Property summary for Ca2NiCuN2: ML-estimated elastic modulus E, 138 GPa.